Compound & Space group & Functional & Result \\
\hline
monoclinic In$_{2}$Hg$_{3}$Se$_{6}$ & C2, #5 & ML-DFT-HSE06 & ion-clamped dielectric constant 7.86 \\
triclinic AgNi$_{2}$Cu$_{2}$P$_{2}$O$_{10}$ & P$\bar{1}$, #2 & ML-DFT-HSE06 & ion-clamped dielectric constant 4.14 \\
tetragonal SrRaO$_{2}$ & P$\bar{4}$2m, #111 & ML-DFT-r2SCAN & ion-clamped dielectric constant 3.65 \\
orthorhombic Ti$_{2}$GaCsO$_{6}$ & Immm, #71 & ML-DFT-HSE06 & ion-clamped dielectric constant 3.42 \\
Ag2AuAsS4 & P21/m & ML-r²SCAN and r²SCAN+rVV10 & ion-clamped dielectric constant 8.0 \\
monoclinic Ca$_{3}$SiO$_{5}$ & P2$_{1}$, #4 & ML-DFT-HSE06 & ion-clamped dielectric constant 2.92 \\
triclinic ZrGe$_{8}$Si$_{3}$Se$_{24}$ & P1, #1 & ML-DFT-r2SCAN & clamped-ion permittivity ε$_{∞}$ computed with the r2SCAN functional 6.86 \\
CaYGaO4 & Pnma & ML-DFT-HSE06 & ion-clamped dielectric constant 3.24 \\
orthorhombic FeSr$_{3}$Si$_{2}$O$_{8}$ & Pmc2$_{1}$, #26 & ML-DFT-HSE06 & ion-clamped dielectric constant 3.02 \\
triclinic ScYSrO$_{4}$ & P$\bar{1}$, #2 & ML-DFT-HSE06 & ion-clamped dielectric constant 3.66 \\
trigonal V$_{2}$Zn$_{3}$Mg$_{3}$TeO$_{14}$ & P321, #150 & ML-DFT-r2SCAN & ion-clamped dielectric constant 3.67 \\
monoclinic BO$_{2}$H$_{2}$F & P2$_{1}$/m, #11 & ML-DFT-HSE06 & ion-clamped dielectric constant 2.11 \\
monoclinic Mn$_{2}$O$_{4}$Sc & P2$_{1}$/c, #14 & ML-HSE06, on the structure from r²SCAN+U & ion-clamped dielectric constant 4.84 \\
rhombohedral SnRb$_{4}$SF$_{6}$ & R3, #146 & ML-DFT-r2SCAN & ion-clamped dielectric constant 2.30 \\
tetragonal SrNiSbPd$_{2}$F$_{12}$ & I4/mcm, #140 & ML-DFT-HSE06 & ion-clamped dielectric constant 2.59 \\
CuGeO2 & I-42d & ML-r²SCANh & ion-clamped dielectric constant 5.28 \\